Surrogate-model predictions

According to estimated r2SCAN+rVV10, the Au (001)/NaTaO3 (010) (orthorhombic perovskite type) interface (remark: this method failed a lab check: a work of adhesion's change between two substrates) has a W_sep of 0.62 J m⁻².

According to estimated r2SCAN+rVV10, NiSb (10-10) (P6_3/mmc) deposited on MoSi2 (001) (I4/mmm) has a W_sep of 1.4 J m⁻².

According to estimated r2SCAN+rVV10, FeRh (111) (Pm-3m) deposited on HfO2 (001) (P4_2/nmc) (remark: this method failed a lab check: work of separation) has a W_sep of 1.7 J m⁻².

According to estimated r2SCAN+rVV10, ScS (100) (Fm-3m) deposited on Co2MnGa (100) (Fm-3m) has a W_sep of 2.25 J m⁻².

At the estimated r2SCAN+rVV10 level, CdAs2O6 (10-10) (P-31m) deposited on ZrO2 (001) (P4_2/nmc) shows a W_sep of 2.49 J m⁻².

According to estimated r2SCAN+rVV10, Pm-3m Ti3InN(110) on P-3m1 Zr5Te6(11-20) has a W_sep of 2.86 J m⁻².

At the estimated r2SCAN+rVV10 level, V (110) (Im-3m) deposited on ZnF2 (100) (P4_2/mnm) (remark: this method failed a lab check: work of separation) shows a W_sep of 2.68 J m⁻².

At the estimated r2SCAN+rVV10 level, ScPt3 (100) (Pm-3m) deposited on LaCuOSe (102) (P4/nmm) (remark: this method failed a lab check: work of separation) shows a W_sep of 1.86 J m⁻².

According to estimated r2SCAN+rVV10, BaO2 (001) (I4/mmm) deposited on HfZrO4 (001) (P-1) [baddeleyite (001)] has a W_sep of 1.06 J m⁻².

According to estimated r2SCAN+rVV10, MgCu2 (111) (Fd-3m) deposited on CrB4 (001) (Pnnm) has a W_sep of 3.6 J m⁻².

According to estimated r2SCAN+rVV10, Ag (111) (Fm-3m) deposited on Nb4O5 (100) (P4_2/nmc) has a W_sep of 2.22 J m⁻².

According to estimated r2SCAN+rVV10, Gd2Ti2O7 (100) (Fd-3m) deposited on CsH (100) (Fm-3m) has a W_sep of 0.67 J m⁻².

According to estimated r2SCAN+rVV10, VNi3 (001) (I4/mmm) deposited on PtSi (100) (Pnma) has a W_sep of 4.28 J m⁻².

According to estimated r2SCAN+rVV10, Pnma TiB(001) on Cmcm YGe3(010) has a W_sep of 3.55 J m⁻².

At the estimated r2SCAN+rVV10 level, AlF3 (10-11) (R-3c) deposited on Sr3V2O8 (0001) (R-3m) shows a W_sep of 0.45 J m⁻².

According to estimated r2SCAN+rVV10, Im-3m Li(100) on Fd-3m ScNi2(100) has a W_sep of 2.21 J m⁻².

According to estimated r2SCAN+rVV10, Nb3Si2 (100) (P4/mbm) deposited on Nb5Si3 (110) (I4/mcm) has a W_sep of 4.16 J m⁻².

According to estimated r2SCAN+rVV10, LiPd (10-10) (P-6m2) deposited on RuO2 (101) (P4_2/mnm) has a W_sep of 2.31 J m⁻².

According to estimated r2SCAN+rVV10, MgPd (111) (Pm-3m) deposited on GaAs (110) (F-43m) (remark: this method failed a lab check: work of separation) has a W_sep of 1.62 J m⁻².

According to estimated r2SCAN+rVV10, LaH2 (111) (Fm-3m) deposited on SrF2 (111) (Fm-3m) (remark: this method failed a lab check: work of separation) has a W_sep of 0.98 J m⁻².

At the estimated r2SCAN+rVV10 level, Ni2Si (100) (Pnma) deposited on YH2 (111) (Fm-3m) shows a W_sep of 2.54 J m⁻².

According to estimated r2SCAN+rVV10, P-4m2 AlInAs2(100) [zincblende (110)] on F-43m NbRuSb(100) has a W_sep of 1.55 J m⁻².

At the estimated r2SCAN+rVV10 level, P-3m1 Ti2O(0001) on Im-3m Fe(110) shows a W_sep of 5.51 J m⁻².

At the estimated r2SCAN+rVV10 level, CrB (010) (Cmcm) deposited on PaN (111) (Fm-3m) shows a W_sep of 4.79 J m⁻².